Estimated by a model fitted to DFT

## I4/mmm ZrH2(112) on R-3 ZnSnF6(01-12)
surrogate r2SCAN+rVV10 results
remark: this method failed a lab check: work of separation
W_sep: 2.5 J/m^2

## Sr(111) on MoB2(01−12) (rhombohedral MoB2 structure)
surrogate r2SCAN+rVV10 results
remark: this method has passed no lab check, and failed one on pairs that react
W_sep: 2.4 J/m^2